Rough figures, taken from calculations and perturbed at random

compound, space group, case, functional, transition level above valence band (0/-1) [eV]
monoclinic HfO2, "P21/c, no. 14", nearest-neighbor La_Hf–Zr_Hf pair, approximate HSE06 hybrid DFT, 0.88